Machine-learning estimates for real and hypothetical materials (not calculations):

[ML-r²SCAN+rVV10] Sc₂BiGaS₆(201̄) surface in P2₁/m, from the bulk band edges: ionization potential = 6.12 eV
[ML-DFT-r2SCAN] CsLuS₂(101̄4) surface in R3̄m, from the bulk band edges: ionization potential = 4.47 eV
[ML-DFT-HSE06] ordered AgBSe₀.₅S₁.₅(001) surface in C2, from the bulk band edges: ionization potential = 5.98 eV
[ML-DFT-HSE06] C₈H₆FNO(100) surface in P2₁, from the bulk band edges: ionization potential = 6.07 eV
[ML-r²SCAN+U] NiSeO₄(021) surface in Cmcm, from the bulk band edges: ionization potential = 8.69 eV
[ML-DFT-r2SCAN] RbBaBiO₄(001) surface in I4mm, from the bulk band edges: ionization potential = 4.12 eV
[ML-DFT-HSE06] Pb2MgUO6 in P21/c, (20-1) surface, from the bulk band edges: ionization potential = 6.00 eV
[ML-r²SCAN+U] Rb2LiVI6 in C2/m, (100) surface, from the bulk band edges: ionization potential = 6.01 eV